Machine-learning estimates, not calculations

compound	theory	remark	work of separation [J/m²]
C2/m Ni3Sn4(001) on Fm-3m NaBr(110)	ML-predicted r2SCAN+rVV10	this method failed a lab check: work of separation	0.45